# Estimates from a network trained on simulations for real and hypothetical materials (not calculations)

K5Ru8B8(001) surface (I4/mmm, tetragonal); ML-r2SCAN+rVV10; surface energy 0.2 J/m²